β-AlGaO3/β-Al0.25In0.25Ga1.5O3, strained to β-In0.25Ga1.75O3 (010) by an ML model of a dielectric-dependent hybrid + spin-orbit coupling (remark: this method failed a lab check) → conduction band lineup (β-Al0.25In0.25Ga1.5O3 measured from β-AlGaO3) -1.0 eV
monoclinic Rb5PaSe5 (C2/m) by ML-r²SCAN → shear modulus 10 GPa